Surrogate-model predictions

C on O's site next to Sr on Zn's site in wurtzite ZnO was studied in ML-predicted HSE06, where its fixed-charge binding energy for C_O(+2) + Sr_Zn(0) → C_O–Sr_Zn(+2) equals 0.58 eV.

A nickel atom at an interstitial site beside substitutional lanthanum on the aluminum sublattice in α-Al2O3 was studied in ML-estimated HSE06, where its energy released by the reaction La_Al(0) + Ni_i(0) → La_Al–Ni_i(0) equals 0.34 eV.